ML estimates for possibly hypothetical materials (not simulated directly).

Compound & Symmetry & Functional & Reflectivity at 650 nm [%] \\
\hline
Ba2HfRuO6 & Fm-3m, #225 & ML-r²SCAN & 17.6 \\
MgPdBi2 & Cmce, #64 & ML-r2SCAN+rVV10 & 63.5 \\
ScCo6Zn6 & Immm, #71 & ML-r²SCAN & 61.2 \\
NaSn3Ir2O9 & P63/mmc, #194 & ML-r²SCAN & 12.2 \\
LaAg6Sn8 & R-3 & ML-r²SCAN & 71.6 \\
Ti4Be2C5 & P-3m1 & ML-r²SCAN & 48.3 \\
MnNi2BrN & P4/mmm, #123 & ML-r²SCAN & 40.6 \\
Sr3GaNi5P4 & Cmmm & ML-r²SCAN & 52.5 \\
CaLa4Zn5 & P4/mmm & ML-r²SCAN & 61.3 \\
La2PtAu3Ge4 & P-4m2, #115 & ML-r²SCAN & 52.7 \\
VZn & P4/mmm, #123 & ML-r²SCAN & 50.0 \\
NiNb5N5 & C2/m, #12 & ML-r²SCAN & 58.4 \\
NbTi2Pd & P4/mmm, #123 & ML-r²SCAN & 65.1 \\
Sr3Pt2Ag4 & C2/m, #12 & ML-r²SCAN & 46.4 \\
Ba2Sc9V2P4 & Fmmm, #69 & ML-r²SCAN & 45.0 \\
Ga2Fe2CN2O & I4/mmm, #139 & ML-r²SCAN & 36.3 \\
EuBi3 & C2/m, #12 & ML-r2SCAN+rVV10 & 60.6 \\
La2CuSi4 & Cmcm & ML-r²SCAN & 55.6 \\
CrNi9Si2 & P4/mmm & ML-r²SCAN & 68.3 \\
Ti6Ga6NiPt4 & P-6 & ML-r²SCAN & 57.2 \\
Be2Si3Ni4Mo & R3m, #160 & ML-r²SCAN & 50.8 \\
ZrRh4Pd4 & I4/mmm, #139 & ML-r²SCAN & 66.3 \\
Ti2V7Ni15Ir7 & Fmmm, #69 & ML-r²SCAN & 64.7 \\
Ti2Pt9In & P4/mmm, #123 & ML-r²SCAN & 62.4 \\